At the ML-r2SCAN+rVV10 level, Mn3GeCl8 (Cm) shows a m*_DOS (electrons) of 4 m₀. According to ML-r²SCAN, KCoF6 (R-3m) has a m*_DOS (electrons) of 18 m₀. According to ML-r²SCAN, InMgF5 (C2/c) has a m*_DOS (electrons) of 0.6 m₀. At the ML-r2SCAN+rVV10 level, C14H11CdClN4S (P-1) shows a m*_DOS (electrons) of 7 m₀. According to ML-r²SCAN, CdSnTeO6 (P-31c) has a m*_DOS (electrons) of 0.26 m₀. At the ML-r2SCAN+rVV10 level, MgAlPO (I-4m2) shows a m*_DOS (electrons) of 0.5 m₀. At the ML-r2SCAN+rVV10 level, La(PO3)3 (P21/c) shows a m*_DOS (electrons) of 31 m₀. At the ML-r2SCAN+rVV10 level, ordered Sr2.5Ca0.5H2S4 (Cm) shows a m*_DOS (electrons) of 1.2 m₀.